Properties predicted by machine learning for possibly hypothetical materials

Task: estimate the ML-r²SCAN result for orthorhombic indium hydride InH3 (space group Pnnm).
Answer: shear modulus 11.1 GPa

Task: estimate the ML-r²SCAN result for triclinic copper hafnium oxide CuHf7O16 (space group P1).
Answer: shear modulus 96 GPa

Task: estimate the ML-r²SCAN result for monoclinic rubidium lithium zirconium telluride RbLiZrTe3 (space group P2_1/m).
Answer: shear modulus 12.3 GPa

Q: What does ML-r²SCAN give for hexagonal Ca-In compound Ca3In (space group P6_3/m)?
A: The shear modulus is 14.1 GPa.

Q: What does ML-r²SCAN give for triclinic Ba7Li4Te12Y41 (space group P-1)?
A: The shear modulus is 23.3 GPa.

Q: What does ML-r²SCAN give for tetragonal vanadium sulfide V3S (space group I-42m)?
A: The shear modulus is 100 GPa.

Q: What does ML-r²SCAN give for tetragonal Na4YIn3Se6S4 (space group I-42d)?
A: The shear modulus is 15.2 GPa.

Q: What does ML-r²SCAN give for monoclinic hafnium chromium germanide Hf2Cr2Ge3 (space group C2/m)?
A: The shear modulus is 71 GPa.

Q: What does ML-r²SCAN give for orthorhombic Al-In-Pd-W compound AlInPd16W4 (space group Pmma)?
A: The shear modulus is 84 GPa.

Task: estimate the ML-r²SCAN result for Lu2TiBe2Cd2S9 (space group I-4).
Answer: shear modulus 24.3 GPa

Q: What does ML-r²SCAN give for Sr2CaO4 (space group I4/mmm)?
A: The shear modulus is 48.0 GPa.

Task: estimate the ML-r2SCAN+rVV10 result for rhombohedral Zr2CO (space group R-3m).
Answer: shear modulus 126 GPa